Surrogate-model predictions

ML-predicted HSE06 predicts that Ge on Si's site next to interstitial H in 4H-SiC (remark: shallow levels aren't counted) has a transition level above valence band (+1/-1) of 1.85 eV.

surrogate HSE06 gives La on Hf's site next to interstitial O in baddeleyite-type HfO2 (remark: shallow levels aren't counted) a transition level below conduction band (0/-1) of 4.43 eV.

surrogate HSE06 predicts that Cl replacing an O atom next to La on the O site in hexagonal La2O3 (remark: shallow levels aren't counted) has a location of ε(+2/0) above the valence band edge of 3.53 eV.

estimated HSE06 predicts that a nearest-neighbor pair of a Mn_i interstitial and Hf on the Si site in beta-Si3N4 (remark: shallow levels aren't counted) has a ε(+3/+2) − E_V of 0.2 eV.

estimated HSE06 predicts that Si on the As sublattice in the first coordination shell of substitutional K on the Ga site in zinc-blende GaAs (space group F-43m) has a Fermi-level-dependent binding energy at the conduction band's bottom of -0.92 eV.

ML-HSE06 predicts that the Be_i defect next to C on the N sublattice in 2H-AlN has a fixed-charge binding energy for C_N(-1) + Be_i(0) → C_N–Be_i(-1) of 0.35 eV.

estimated HSE06 gives Hf on In's site next to a vacancy of As in CuAu-I ordered InGaAs2 (an ordered alloy) (remark: shallow levels aren't counted) a +2/0 transition level relative to the CBM (downward) of 0.17 eV.

ML-estimated HSE06 gives a nearest-neighbor pair of a Co_i interstitial and C in place of one Si atom in silicon (remark: shallow levels aren't counted) a +1/0 thermodynamic level (from VBM) of 0.9 eV.

ML-predicted HSE06 gives the complex formed by vanadium at an interstitial site and substitutional N on the O site in alpha-aluminum(III) oxide (space group R-3c) a binding energy (positive if they attract) (N_O(-1) + vanadium_i(+2) → N_O–vanadium_i(+1)) of 1.95 eV.

ML-predicted HSE06 predicts that Au in interstitial configuration in charge state +3 in SiO2 (α-quartz) has a migration barrier of 0.7 eV.

surrogate HSE06 gives iron in place of one gallium atom paired with substitutional sodium on the gallium sublattice in zinc-blende GaP a binding energy for E_F pinned at the valence band's top of 0.47 eV.

estimated r2SCAN gives the +1 state of the P_O–V_O complex in anatase TiO2 a kinetic barrier to long-range diffusion of 2.03 eV.

ML-HSE06 predicts that a complex of H substituting for C and a H interstitial in diamond (C) has a fixed-charge binding energy (q = 0) of 3.46 eV.

ML-predicted HSE06 predicts that the Si_O-W_Zr complex in monoclinic ZrO2 (remark: shallow levels aren't counted) has a -2/-3 charge-state transition energy above the VBM of 5.08 eV.

ML-predicted HSE06 gives a nearest-neighbor pair of an O vacancy and a Hf atom occupying a Sc site in bixbyite Sc2O3 (remark: shallow levels aren't counted) an energy of the +1/0 transition above the valence band top of 4.91 eV.

ML-estimated HSE06 gives the nearest-neighbour configuration of the Na interstitial and the Li_Al substitutional defect in rhombohedral LaAlO3 a binding energy (positive if they attract) (Li_Al(+1) + Na_i(+1) → Li_Al–Na_i(+2)) of 0.34 eV.

surrogate HSE06 predicts that the complex formed by a vanadium interstitial defect and the O vacancy in hafnon (HfSiO4) has a binding energy (positive if they attract) (v_O(0) + vanadium_i(+2) → v_O–vanadium_i(+2)) of 1.61 eV.

surrogate HSE06 predicts that Cl substituting O and migrating via a O vacancy [+1] in BeO (space group P63mc) (wurtzite) has a migration energy of 5.2 eV.

ML-HSE06 gives a complex of aluminum substituting for zinc and a C_O substitution in zincite (ZnO) (remark: shallow levels aren't counted) a +3/+1 charge-state transition energy above the VBM of 0.25 eV.

surrogate HSE06 predicts that substitutional Sc on the Mg sublattice next to a Se atom occupying an O site in MgO (space group Fm-3m) (remark: shallow levels aren't counted) has a (0/-1) level measured from the valence band maximum of 6.28 eV.